Surrogate-model predictions

| crystal | functional | work of separation [J/m²] |
|---|---|---|
| Bi$_2$Ru$_2$O$_7$(100) on a MgCu$_2$(100) substrate | estimated r²SCAN+rVV10 | 3.29 |
| VP(10$\bar{1}$0) on a HoTe(100) substrate | estimated r²SCAN+rVV10 | 1.39 |